| Formula | Method | Interface energy [J/m²] |
|---|---|---|
| Mg2Au on GaAs(001) | ML-r2SCAN | 0.54 |